Machine-learning estimates, not calculations

2H-AlN, Sn-C pair (Sn$_{Al}$–C$_{i}$)
functional: estimated HSE06
remark: shallow levels aren't counted
(-/3-) defect level above the top of the valence band: 5.28 eV

monoclinic ZrO$_{2}$, La-P pair (La$_{Zr}$–P$_{O}$)
functional: estimated HSE06
remark: shallow levels aren't counted
(4+/2+) defect level above the top of the valence band: 2.38 eV

monoclinic HfO$_{2}$, Fe-P pair (Fe$_{Hf}$–P$_{O}$)
functional: estimated HSE06
remark: shallow levels aren't counted
(3+/+) defect level above the top of the valence band: 2.44 eV

SnO$_{2}$ (space group P4$_{2}$/mnm), Bi$_{i}$ migration, rutile, triply positive
functional: surrogate r²SCAN
migration barrier: 1.47 eV